The numbers that follow are not calculations or measurements: all are machine-learned estimates of what the specified method would give. Some random noise has been added.

The predicted binding energy (cost of moving the two defects far apart, all species neutral) for one Sc atom in an interstitial position and Pd at an interstitial site in adjacent positions in the bulk 2H-MoS2 lattice, using estimated HSE06, is 0.8 eV.
Method: estimated HSE06; property: defect-pair binding energy; structure: the Zr_Ge substitutional defect adjacent to substitutional Ca in germanium (remark: all defects neutral); value: 2.2 eV.
The estimated HSE06 prediction for the incremental binding energy (separate cluster and interstitial minus the combined complex, all neutral) of the complex formed when the Sc_i defect joins the vacancy-centred Sn3V cluster in silicon is 1.8 eV.
Estimated HSE06 predicts the binding energy (neutral pair relative to its separate neutral parts, positive if bound) for AlN (P63mc) with W occupying one Al site sitting right next to the N_i defect to be 2.6 eV.
The estimated r2SCAN prediction for the best-site segregation energy of P at a site normally held by Si placed at the Li-on-SiGe(001) interface (remark: an idealized interface) is -2.00 eV.
Note on a substitutional Te atom at the interface between Ir2Si (Co2Si type) and Si(110) (remark: an idealized interface): segregation energy per atom (most stable interface position minus a position inside the semiconductor) with estimated r2SCAN is -2.37 eV.
The estimated r2SCAN result for the relaxed work of separation (cost per unit area of detaching the film, with the impurity on the more favourable face) of Al(111) in contact with Ti-ended Mn5Si3-type Ti5Si3(0001) across an interface containing an amount of C equivalent to 0.57 ML (remark: not checked against measurements) is about 2.6 J/m2.
At the estimated HSE06 level, the binding energy for the nearest-neighbour configuration of an extra W atom between lattice sites and In on the Si sublattice in SiGe (remark: all defects neutral) is 1.1 eV.
If you need the neutral-pair binding energy (positive when the pair is more stable than its separate neutral parts) for an extra Ta atom between lattice sites immediately neighbouring Cd at a site normally held by Ge in Ge, estimated HSE06 gives 1.85 eV.
At the estimated r2SCAN level, the segregation energy (negative when the best interface site is more stable than a site inside the semiconductor) for the Sn-on-Ge substitution sitting between the YSi film and the Ge(001) surface (remark: an idealized interface) is about -0.3 eV.
